A fitted model's guesses for known or invented materials (not calculations).

Calculations on Y9Te3S2O4 (space group Cmc21) with ML-r2SCAN+rVV10 yield a position of the lowest plasmon resonance of 14.8 eV. With ML-DFT (r2SCAN), we obtain for La₂Ag₃Zn₄Sn intermetallic (space group P4̄m2) a position of the lowest plasmon resonance of 11.6 eV. With ML-DFT (r2SCAN), we obtain for TiNbSnAl intermetallic (space group P6̄m2) a position of the lowest plasmon resonance of 16.9 eV. Calculations on ScPtZn₄ intermetallic (space group F4̄3m) with ML-DFT (r2SCAN) yield a position of the lowest plasmon resonance of 14.0 eV. Calculations on Cs₂SrLi₅Sb₃Rh (space group P4/mbm) with ML-r2SCAN+rVV10 yield a position of the lowest plasmon resonance of 7.4 eV. With ML-DFT (r2SCAN), we obtain for CaCoIn₄ intermetallic (space group Cmcm) a position of the lowest plasmon resonance of 11.9 eV. Calculations on Ir₂ZrGa intermetallic (space group Fm3̄m) with ML-DFT (r2SCAN) yield a position of the lowest plasmon resonance of 16.9 eV. With ML-DFT (r2SCAN), we obtain for Zn₃Bi₃Ir₄Pd₂ intermetallic (space group I4mm) a position of the lowest plasmon resonance of 15.5 eV. With ML-DFT (r2SCAN), we obtain for LaInPtGa intermetallic (space group P6̄m2) a position of the lowest plasmon resonance of 12.6 eV. Calculations on BaCaAg4 (space group Imm2) with ML-DFT (r2SCAN) yield a position of the lowest plasmon resonance of 7.4 eV. Calculations on O₂Pd₃Sc₄Zn (space group P4̄m2) with ML-DFT (r2SCAN) yield a position of the lowest plasmon resonance of 10.3 eV. Calculations on Ba6CrVO8 (space group P4/mmm) with ML-r2SCAN+U yield a position of the lowest plasmon resonance of 3.0 eV. Calculations on Ta₉Ti₃Nb₁₅Al₅ intermetallic (space group Cmcm) with ML-DFT (r2SCAN) yield a position of the lowest plasmon resonance of 20.2 eV. Calculations on Ba2Pd3ZnGa4 (space group P-4m2) with ML-DFT (r2SCAN) yield a position of the lowest plasmon resonance of 11.3 eV. With ML-DFT (r2SCAN), we obtain for NbVMn4 (space group F-43m) a position of the lowest plasmon resonance of 10.9 eV. Calculations on Mg₂In₃Ga₄ intermetallic (space group P1̄) with ML-DFT (r2SCAN) yield a position of the lowest plasmon resonance of 12.4 eV. Calculations on NbRh₂Zn intermetallic (space group Pmmn) with ML-DFT (r2SCAN) yield a position of the lowest plasmon resonance of 12.9 eV. With ML-DFT (r2SCAN), we obtain for BaBe2TlGe (space group I4mm) a position of the lowest plasmon resonance of 11.7 eV. With ML-DFT (r2SCAN), we obtain for Pt₂ZnGa₃ intermetallic (space group P4/mmm) a position of the lowest plasmon resonance of 15.7 eV. Calculations on Zr₄SnN₂S (space group P6̄m2) with ML-DFT (r2SCAN) yield a position of the lowest plasmon resonance of 17.0 eV. Calculations on MgInZn intermetallic (space group F4̄3m) with ML-DFT (r2SCAN) yield a position of the lowest plasmon resonance of 11.3 eV. Calculations on CaMg₂Zn₉ intermetallic (space group R3̄m) with ML-DFT (r2SCAN) yield a position of the lowest plasmon resonance of 11.8 eV. With ML-DFT (r2SCAN), we obtain for La₆MgBe₃Hg₁₄ intermetallic (space group R3̄m) a position of the lowest plasmon resonance of 10.6 eV. With ML-r2SCAN+rVV10, we obtain for Si₃Sb₈ (space group R3̄m) a position of the lowest plasmon resonance of 16.4 eV. With ML-DFT (r2SCAN), we obtain for Pd₃MnZn intermetallic (space group C2/m) a position of the lowest plasmon resonance of 11.1 eV. With ML-DFT (r2SCAN), we obtain for Ca₃Ni₄Si₇ (calcium nickel silicide) (space group C2/m) a position of the lowest plasmon resonance of 16.7 eV. Calculations on Ba2LaMg9 (space group R-3m) with ML-DFT (r2SCAN) yield a position of the lowest plasmon resonance of 9.5 eV. With ML-DFT (r2SCAN), we obtain for NbWGa (space group I4mm) a position of the lowest plasmon resonance of 20.4 eV. Calculations on Co₂Si₆GePt₉ (space group Pmc2₁) with ML-DFT (r2SCAN) yield a position of the lowest plasmon resonance of 21.0 eV. Calculations on La₂Th₂Ir intermetallic (space group I4/m) with ML-DFT (r2SCAN) yield a position of the lowest plasmon resonance of 11.7 eV. Calculations on GdHf₃Fe₈Ni₄C₂ (space group C222) with ML-DFT (r2SCAN) yield a position of the lowest plasmon resonance of 15.9 eV. Calculations on Al₉Ni₄Mo₄Ru intermetallic (space group Cm) with ML-DFT (r2SCAN) yield a position of the lowest plasmon resonance of 19.8 eV.